Estimates, from a fitted model

Each compound, then its ML-estimated band gap [electron volts]
EuSbCuS3 (Cmcm) | 1.40
La2HfO2.5S2.5 | 2.56
Cs3Bi1.25Sb0.75Br9 | 2.41
Tl2CdSiS4 | 2.51
Lu0.99Ce0.01PO4 | 8.74
K2NaInCl6 | 4.48
Tl4Cu3Dy1.08B16.92O44 | 2.61
Rb2RuCl6 (Fm-3m) | 1.71